ML estimates for materials that may not exist.

Task: estimate the ML-r2SCANh result for RbCaSiO3(OH) (P21/c).
Answer: ion-clamped dielectric constant 2.58

Q: What does ML-HSE06 give for K3 Mn4 Na3 Nb2 O12 (R-3, #148)?
A: The ion-clamped dielectric constant is 3.56.

Q: What does ML-r2SCAN give for K1 O8 Sm1 W2 (R3c, #161)?
A: The compression modulus is 91 GPa.

Q: What does ML-r2SCAN give for Fr1 Mg1 Sb1 Te3 (P21/m, #11)?
A: The ε_elec from r2SCAN is 7.86.

Q: What does ML-r2SCAN give for Ga3 Nb9 O33 U2 (C2/c, #15)?
A: The estimated electronic band gap is 2.25 eV.

Q: What does ML-r2SCAN with HSE06 band edges give for the Cu_{Ca} defect in ordered Sr0.8Ca0.2O (I4/m, #87) (remark: further charges may be stable)?
A: The charge-state transition level (0/−) referenced to the VBM is 2.92 eV.

Task: estimate the ML-HSE06 result for the (010) surface of Mo8H24F6N7NiP (P-1) (from the bulk band edges).
Answer: E_vac − E_VBM 4.20 eV

Task: estimate the ML-HSE06 + spin-orbit coupling result for the junction between ZnS0.875Te0.125 and In0.3125Al0.6875As0.625P0.375 grown on GaAs(001) (remark: this method failed a lab check).
Answer: conduction band lineup (second layer measured from the first layer) 0.12 eV

Q: What does ML-r2SCAN with HSE06 band edges give for the N_{S} defect in Cd1 Cu2 Ge1 S2 Se2 (Fmm2, #42) (remark: further charges may be stable)?
A: The charge-state transition level (0/−) referenced to the VBM is 0.20 eV.

Task: estimate the ML-r2SCAN result for Rb2ZrS4 (Pbca).
Answer: κL (avg., isotopically pure, 300 K, r2SCAN-BTE) 0.62 W/(m·K)

Q: What does ML-r2SCAN with HSE06 band edges give for the Nb_{Hf} defect in Hf1 O3 Sr1 (Pnma, #62) (remark: further charges may be stable)?
A: The charge-state transition level (0/−) referenced to the VBM is 4.74 eV.

Task: estimate the ML-HSE06 + spin-orbit coupling result for In0.25Al0.4375Ga0.3125N/Mg0.125Cd0.125Zn0.75O on GaN(0001) (remark: this method failed a lab check).
Answer: conduction band lineup (second layer measured from the first layer) -0.32 eV

Task: estimate the ML-r2SCAN+rVV10 result for amorphous Sn62In16Mg16Ga6 oxide (remark: a learned potential made the glass).
Answer: density (d) 6.20 g/cm^3

Task: estimate the ML-r2SCAN result for non-crystalline Al-Ga-O (cation ratio Al:Ga = 54:46) (remark: a learned potential made the glass).
Answer: estimated Eg including tail states 3.55 eV

Task: estimate the ML-r2SCAN result for Fe in dilute solid solution in Re (P63/mmc, #194).
Answer: ΔH_sol (elemental solute reference) 0.32 eV

Q: What does ML-r2SCAN give for Ba and Rh on each other's sites in Ba3RhC4 (Pmmm) (charge: 0)?
A: The E_f (close antisite pair) is 4.58 eV.